{"compound": "Sn25.9Ga3W2.7Zn2O66.4 glass", "method": "ML-r²SCAN+rVV10", "remark": "a learned potential made the glass", "dens. [g/cm³]": 6.5}
{"compound": "GeAsSeS glass (atomic ratio Ge:As:Se:S = 38:18:17:27)", "method": "ML-r²SCAN+rVV10", "remark": "a learned potential made the glass", "dens. [g/cm³]": 4.1}